Machine-learning estimates, not calculations

According to estimated r2SCAN+rVV10, tetragonal Gd<sub>2</sub>BiO<sub>2</sub>(001) on orthorhombic NiB(110) has a work of separation of 3 J/m².

According to estimated r2SCAN+rVV10, cubic NiSi<sub>2</sub>(111) on cubic ScSe(100) has a work of separation of 1.6 J/m².

According to estimated r2SCAN+rVV10, Ni(111)/MoB(110) (remark: this method has passed no lab check, and failed one on pairs that react) has a work of separation of 4.3 J/m².

According to estimated r2SCAN+rVV10, rhombohedral Y<sub>2</sub>C(0001) on cubic SrN<sub>2</sub>O<sub>6</sub>(111) (remark: this method failed a lab check: work of separation) has a work of separation of 4 J/m².